Neural-network predictions for possibly hypothetical materials (not first-principles results)

orthorhombic NiScSi (#69) by ML-DFT (r2SCAN) (remark: without LO-TO splitting) -> top optical phonon 388 cm-1
tetragonal HfSrLi<sub>2</sub>F<sub>8</sub> (#82) by ML-DFT (r2SCAN) (remark: without LO-TO splitting) -> top optical phonon 550 cm-1